Within ML-r2SCAN+rVV10, the Ca(111)–V-terminated 211 MAX-type V$_2$AlC(0001) interface (remark: this method failed a lab check) is found to have an interfacial cleavage energy of 2.27 J/m2.
the Pt(001)–Al-terminated 312 MAX-type Ti$_3$AlC$_2$(0001) interface was studied in ML-r2SCAN+rVV10 (remark: this method failed a lab check), where its interfacial cleavage energy equals 5.21 J/m2.
Within ML-r2SCAN+rVV10, NiAl(110) on CaTiO3(001) (orthorhombic perovskite structure) (remark: this method failed a lab check) is found to have an interfacial cleavage energy of 1.16 J/m2.
the Co(0001)–Si-terminated caesium chloride-type RuSi(111) interface was studied in ML-r2SCAN+rVV10 (remark: this method failed a lab check), where its interfacial cleavage energy equals 3.53 J/m2.